Values estimated by a neural network for real and hypothetical materials (not simulated directly)

We ran ML-r2SCAN+rVV10 on GeP₃S₈ (#65) (remark: without LO-TO splitting) and found that its ω_max(Γ) is 595 cm⁻¹.
We ran ML-r2SCAN+U on F₈RaW₅ (#65) (remark: without LO-TO splitting) and found that its ω_max(Γ) is 517 cm⁻¹.
We ran ML-r2SCAN on CoPtSi (#62) (remark: without LO-TO splitting) and found that its ω_max(Γ) is 403 cm⁻¹.
When GdVO3 (Pnma) is calculated with ML-r2SCAN+U (remark: without LO-TO splitting), the ω_max(Γ) is 668 cm⁻¹.
We ran ML-r2SCAN on BaSe₅Zn₄ (#115) (remark: without LO-TO splitting) and found that its ω_max(Γ) is 245 cm⁻¹.
When ErCuFe2O8 (P-1) is calculated with ML-r2SCAN (remark: without LO-TO splitting), the ω_max(Γ) is 878 cm⁻¹.
When Ba₂MoO₆Y (#12) is calculated with ML-r2SCAN+U (remark: without LO-TO splitting), the ω_max(Γ) is 802 cm⁻¹.
When Tl4PbBr6 (R-3c) is calculated with ML-r2SCAN+rVV10 (remark: without LO-TO splitting), the ω_max(Γ) is 138 cm⁻¹.
We ran ML-r2SCAN+rVV10 on LaRbSe₂ (#166) (remark: without LO-TO splitting) and found that its ω_max(Γ) is 168 cm⁻¹.
When Pb2ZnMnO6 (P21/c) is calculated with ML-r2SCAN+U (remark: without LO-TO splitting), the ω_max(Γ) is 602 cm⁻¹.
When CdSnSe (P3m1) is calculated with ML-r2SCAN+rVV10 (remark: without LO-TO splitting), the ω_max(Γ) is 150 cm⁻¹.
We ran ML-r2SCAN on Hf₂N₄Sc₆Y₃Zr (#65) (remark: without LO-TO splitting) and found that its ω_max(Γ) is 521 cm⁻¹.
We ran ML-r2SCAN on CaNi₆Ra₂Rh₉ (#12) (remark: without LO-TO splitting) and found that its ω_max(Γ) is 289 cm⁻¹.
When C7H4O2ClF (P-1) is calculated with ML-r2SCAN+rVV10 (remark: without LO-TO splitting), the ω_max(Γ) is 3036 cm⁻¹.
We ran ML-r2SCAN on Fe₃Ge₅La₂ (#72) (remark: without LO-TO splitting) and found that its ω_max(Γ) is 260 cm⁻¹.
When F₃HgNa (#198) is calculated with ML-r2SCAN (remark: without LO-TO splitting), the ω_max(Γ) is 403 cm⁻¹.
When SrSiF6 (Fm-3m) is calculated with ML-r2SCAN (remark: without LO-TO splitting), the ω_max(Γ) is 752 cm⁻¹.
When BaSr3Ti4O12 (P4/mmm) is calculated with ML-r2SCANh (remark: without LO-TO splitting), the ω_max(Γ) is 800 cm⁻¹.
When Ag₃Se₈TiY₃ (#166) is calculated with ML-r2SCAN+rVV10 (remark: without LO-TO splitting), the ω_max(Γ) is 234 cm⁻¹.
We ran ML-r2SCAN on C₆H₅BrN₂O₂ (#33) (remark: without LO-TO splitting) and found that its ω_max(Γ) is 3187 cm⁻¹.
We ran ML-r2SCAN on AgOSbSe (#129) (remark: without LO-TO splitting) and found that its ω_max(Γ) is 447 cm⁻¹.
When Cr₂K₂O₇ (#15) is calculated with ML-r2SCAN (remark: without LO-TO splitting), the ω_max(Γ) is 1028 cm⁻¹.
We ran ML-r2SCAN+rVV10 on Cs2UNp2S6 (C2/m) (remark: without LO-TO splitting) and found that its ω_max(Γ) is 285 cm⁻¹.
We ran ML-r2SCAN on GaSi2PRh2 (I222) (remark: without LO-TO splitting) and found that its ω_max(Γ) is 437 cm⁻¹.